Machine-learning estimates, not calculations

P21/m Nb2Se3(10-1) on Immm Sr2PdO3(001) / estimated r2SCAN+rVV10 (remark: this method failed a lab check: work of separation) / work of separation 0.6 J m⁻²
trigonal PdTe₂ (0001)/hexagonal AuSn (101̄1) interface / estimated r2SCAN+rVV10 / work of separation 0.9 J m⁻²
Fdd2 Au2O3(010) on Fd-3m MgSc2S4(110) / estimated r2SCAN+rVV10 / work of separation 1.6 J m⁻²
rhombohedral RbTbS₂ (101̄4)/trigonal SrMg₂As₂ (101̄1) interface / estimated r2SCAN+rVV10 / work of separation 0.7 J m⁻²
tetragonal Nb₃Si₂ (100)/cubic Cu₃VS₄ (100) interface / estimated r2SCAN+rVV10 (remark: this method failed a lab check: work of separation) / work of separation 2.2 J m⁻²
Pnma IrSi(010) on P-31m SrSb2O6(11-20) / estimated r2SCAN+rVV10 (remark: this method failed a lab check: work of separation) / work of separation 2.5 J m⁻²
tetragonal TiAlN₂ (001) [rock salt (100)]/cubic Ag (100) interface / estimated r2SCAN+rVV10 / work of separation 2 J m⁻²
orthorhombic NbB (111)/orthorhombic PtSi (011) interface / estimated r2SCAN+rVV10 / work of separation 3.2 J m⁻²
W (110) [Im3̄m]/trigonal GeO₂ (101̄0) interface / estimated r2SCAN+rVV10 (remark: this method failed a lab check: work of separation) / work of separation 3.4 J m⁻²
hexagonal ZrTe (101̄1)/tetragonal MoO₂ (100) interface / estimated r2SCAN+rVV10 / work of separation 2.5 J m⁻²
cubic TlBr (110)/trigonal CaI₂ (0001) interface / estimated r2SCAN+rVV10 / work of separation 0.2 J m⁻²
hexagonal Co (0001)/rhombohedral Bi₂Te₂Se (0001) interface / estimated r2SCAN+rVV10 (remark: this method failed a lab check: work of separation) / work of separation 1.1 J m⁻²
cubic BaMoO₃ (100)/orthorhombic LaAsTe (001) interface / estimated r2SCAN+rVV10 (remark: this method failed a lab check: work of separation) / work of separation 1.6 J m⁻²
orthorhombic SrSn (010)/orthorhombic Ag₅SbS₄ (110) interface / estimated r2SCAN+rVV10 (remark: this method failed a lab check: work of separation) / work of separation 0.9 J m⁻²
Pnma LaScO3(001) on Cmcm AgCuS(010) / estimated r2SCAN+rVV10 / work of separation 0.9 J m⁻²
cubic NbC (100)/hexagonal Ta₂GaC (0001) interface / estimated r2SCAN+rVV10 / work of separation 4.2 J m⁻²
cubic NdPt₂ (100)/cubic Co₃O₄ (100) interface / estimated r2SCAN+rVV10 (remark: this method failed a lab check: work of separation) / work of separation 4.4 J m⁻²
hexagonal Re (0001)/TiSi₂ (001) [Cmcm] interface / estimated r2SCAN+rVV10 / work of separation 4.3 J m⁻²
cubic Mo (100)/tetragonal SrGa₄ (112) interface / estimated r2SCAN+rVV10 / work of separation 3.4 J m⁻²
hexagonal Nb₂GaC (0001)/orthorhombic GdGaO₃ (001) interface / estimated r2SCAN+rVV10 (remark: this method failed a lab check: work of separation) / work of separation 3 J m⁻²
W (100) [Pm3̄n]/cubic Ir (100) interface / estimated r2SCAN+rVV10 / work of separation 6.6 J m⁻²
cubic MgAg (100)/tetragonal Co₂B (101) interface / estimated r2SCAN+rVV10 / work of separation 3 J m⁻²
tetragonal FePt (001)/cubic Po (100) interface / estimated r2SCAN+rVV10 / work of separation 2.5 J m⁻²
hexagonal MgMoN₂ (101̄2)/orthorhombic CuSbS₂ (001) interface / estimated r2SCAN+rVV10 / work of separation 0.9 J m⁻²
cubic Ti₃InN (111)/cubic Mg₂GeO₄ (111) interface / estimated r2SCAN+rVV10 (remark: this method failed a lab check: work of separation) / work of separation 3.6 J m⁻²
Fm-3m Cu(111) on P63/mmc Zn(10-10) / estimated r2SCAN+rVV10 / work of separation 2.6 J m⁻²
orthorhombic NiGe (101)/cubic Cu (100) interface / estimated r2SCAN+rVV10 / work of separation 2.9 J m⁻²
tetragonal Sm₂O₂Te (103)/tetragonal Bi₂O₂Se (103) interface / estimated r2SCAN+rVV10 / work of separation 1.4 J m⁻²
tetragonal K₂HgO₂ (001)/tetragonal Cu₂ZnSnSe₄ (100) interface / estimated r2SCAN+rVV10 / work of separation 0.3 J m⁻²
rhombohedral KPrO₂ (101̄4)/monoclinic SrNb₂O₆ (010) interface / estimated r2SCAN+rVV10 / work of separation 1 J m⁻²
cubic BaNbO₃ (100)/tetragonal Hf₂Si (001) interface / estimated r2SCAN+rVV10 / work of separation 3.2 J m⁻²
tetragonal Zr₃Te (110)/cubic Ba₂MgWO₆ (110) interface / estimated r2SCAN+rVV10 (remark: this method failed a lab check: work of separation) / work of separation 2.3 J m⁻²